Rough figures, taken from calculations and perturbed at random.

The approximate r2SCAN meta-GGA segregation energy per defect for the Co Σ5(210) GB with B inserted into cavity 1 is -2.4 eV.
The approximate r²SCAN (Ansatz, on a learned potential's structure, mesh ang: 32) data give the segregation energy per defect for a Σ5(310) grain boundary in W with N in hole 1 as -1.68 eV.
The segregation energy per defect obtained with approximate r2SCAN meta-GGA for a Σ13(320) molybdenum grain boundary containing one vacancy at the spacious site and another at the compressed site is -2.9 eV.
For the segregation energy per defect for the Rh Σ5(210) GB with B inserted into cavity 1, the approximate r2SCAN meta-GGA value is -1.0 eV.
Turning to the P-doped Ir Σ11(113) GB (tight substitutional site), the approximate r²SCAN (Ansatz, on a learned potential's structure, mesh ang: 24, spin orbit: True) segregation energy per defect amounts to about -1.71 eV.
For the segregation energy per defect for the Σ11(113) Ir GB co-doped with Si at the large-volume substitutional site and H at interstitial position 2, the approximate r2SCAN meta-GGA value is about -0.9 eV.
The approximate r2SCAN meta-GGA data give the segregation energy per defect for Cu Σ5(210) GB + C_i (site 1, ×2 cell) as about -1.23 eV.
Using approximate LDA (VASP, on a learned potential's structure, mesh ang: 45), we find that the segregation energy per defect for a Σ19(116) grain boundary in Mo, second form, with its roomy atom taken out and its tight atom taken out is -3.05 eV.
The approximate LDA (Quantum ESPRESSO, on a learned potential's structure) data give the segregation energy per defect for a (10-12) GB in ruthenium decorated with C in void 2, in a supercell 2 times the size of the base cell as -0.96 eV.
Density functional theory with approximate LDA (VASP, on a learned potential's structure, mesh ang: 32) puts the segregation energy per defect for the Cu Σ19(116) GB with a loose-site vacancy at 0.08 eV.
Approximate r2SCAN meta-GGA predicts the segregation energy per defect for a Σ7 (123) boundary in copper with oxygen occupying interstitial position 2 to be -0.9 eV.
The segregation energy per defect obtained with approximate r²SCAN (Ansatz, on a learned potential's structure, grain ang: 15, mesh ang: 48, relaxed ang: 10) for a Σ3(112) GB in Mo with O segregated to the large-volume substitutional site in a 2-fold supercell is -0.4 eV.
The approximate r²SCAN (Ansatz, on a learned potential's structure, coarse mesh) data give the segregation energy per defect for the Ru (21-30) grain boundary (structure 2) with C at interstitial site 1 as -1.49 eV.
Applied to the C-doped Mo Σ13(320) grain boundary (configuration 2, interstitial site 1), approximate r2SCAN meta-GGA gives the segregation energy per defect as -1.92 eV.
We consider the ruthenium (11-23) grain boundary containing interstitial sulfur (site 1) and interstitial carbon (site 2), for which the approximate r²SCAN (VASP, on a learned potential's structure, coarse mesh) segregation energy per defect is about -1.70 eV.
